Estimates from a network trained on simulations

MgCd4Se5 (space group P3m1) was studied in ML-DD-r2SCANH with spin-orbit coupling, where its estimated energy gap equals 2.08 eV.
Silicon replacing selenium in tetragonal ordered MgTe0.5Se0.5 (space group I-42d) (growth conditions giving the lowest defect formation energy) was studied in ML-r2SCAN+rVV10 with HSE06 band edges (remark: further charges may be stable), where its E_form (EF at midgap) equals 2.62 eV.
Within ML-RPBE, the (0001) surface of Ti3GaCN (space group P-3m1) is found to have a RPBE adsorption energy of O of -3.08 eV.
Within ML-r2SCAN+rVV10, bilayer ReLi2Cl6 (remark: this method failed a lab check) is found to have a work of separation of 0.217 J m-2.
Arsenic replacing selenium in triclinic Y2Pa2Ge7P16Se15 (space group P-1) was studied in ML-DFT-HSE06 (remark: further charges may be stable), where its acceptor ionization energy (0/-) equals 0.58 eV.
Within ML-r2SCAN+rVV10, orthorhombic In3Ir5S12 (space group Imma) is found to have an average electron effective mass of 0.65 m_0.
Ba3B2Mo3N2 (space group C2/m) was studied in ML-DFT-r2SCAN, where its intraband plasma energy at the r2SCAN level equals 2.35 eV.
orthorhombic AcPrSc2O6 (space group I2_12_12_1) was studied in ML-DFT-r2SCAN, where its low-frequency dielectric constant equals 27.1.
Within ML-DD-r2SCANH with spin-orbit coupling, orthorhombic KUO3Br (space group Cmcm) is found to have an estimated energy gap of 4.81 eV.
Within ML-r2SCAN+rVV10 with HSE06 band edges, Ge2ON2(110) deposited on ZnIn2Se4(100) is found to have a hole barrier from Ge2ON2 into ZnIn2Se4 of -1.22 eV.
C on Sb's site in Ca6Sb2AsP (space group P21/c) (in the growth that favours it most) was studied in ML-r2SCAN+rVV10 with HSE06 band edges (remark: further charges may be stable), where its E_form (EF at midgap) equals 3.85 eV.
triclinic Bi2Sc3S5F5 (space group P-1) was studied in ML-DFT-r2SCAN, where its estimated energy gap equals 1.75 eV.
monoclinic SrCoSeO6 (space group C2) was studied in ML-r2SCAN+U and PBEsol+U, where its low-frequency dielectric constant equals 12.5.
Within ML-DFT-r2SCAN, Pb3Y2Sn3S12 (space group Pmc21) is found to have a shear modulus of 28.5 GPa.
a TaPd3 contact to Si(110) was studied in ML-r2SCAN with HSE06 band edges (remark: this method failed a lab check), where its n-SBH equals 0.58 eV.
hexagonal ZnS(0001)A [4H polytype] grown on Cu2CdSiSe4(010) was studied in ML-r2SCAN+rVV10 (remark: this method failed a lab check), where its work of separation equals 0.61 J m-2.
Within ML-r2SCAN+rVV10, amorphous As52Te24Se24 (remark: a learned potential made the glass) is found to have a volumetric mass density of 4.91 g/cm^3.
Within ML-r2SCAN+rVV10, Au(111) grown on CaCN2(01-12) (remark: this method failed a lab check) is found to have a work of separation of 0.67 J m-2.
C and Si on each other's sites in monoclinic Zn16Si7CO32 (space group Cm) (charge: 0) was studied in ML-DFT-r2SCAN, where its ΔE for site exchange of a nearby atom pair equals 2.35 eV.
Within ML-r2SCAN+rVV10, tetragonal Cu4Si(113) (space group P4/nmm) is found to have an E_surf of 1.68 J m-2.
rhombohedral Tm3Pt3Cr8 (space group R-3m) was studied in ML-DFT-r2SCAN (remark: 4f levels left out), where its estimated energy gap equals 0.00 eV.
Within ML-DFT-r2SCAN, Zn2Ag6Si3 (space group R-3m) is found to have an estimated energy gap of 0.00 eV.
Within ML-DFT-r2SCAN, amorphous Al75C17B8 oxide (remark: a learned potential made the glass) is found to have an εs of 7.42.
Within ML-DFT-r2SCAN, orthorhombic TaWCN(012) (space group Pmm2) is found to have a work function of 4.34 eV.
YRhIrZn (space group Pmmm) was studied in ML-DFT-r2SCAN, where its bulk modulus equals 159 GPa.
Within ML-DFT-r2SCAN, Nb3Rh2Ir (space group P4/mmm) is found to have a Drude plasma energy ħΩ_p of 7.23 eV.
Within ML-DFT-r2SCAN, rhombohedral CuCa2MnSbHF4(10-11) (space group R-3m) is found to have an ionization potential (IP) of 3.65 eV.
Within ML-DFT-r2SCAN, Fr2MoF6 (space group P-3m1) is found to have an average electron effective mass of 30 m_0.
trigonal TiNi3 (space group P-3m1) was studied in ML-DFT-r2SCAN, where its ρ(300 K) equals 20.6 micro-ohm cm.
The (10-1) surface of K3Bi2S4 (space group P21/c) was studied in ML-DFT-r2SCAN, where its E_surf equals 0.21 J m-2.
Within ML-DFT-r2SCAN, tetragonal CsRaBiTeO6 (space group P4/nmm) is found to have a valence-band hole effective mass of 0.87 m_0.
Within ML-r2SCAN+rVV10, Cs4AgI3 (space group Cmmm) is found to have an average electron effective mass of 0.79 m_0.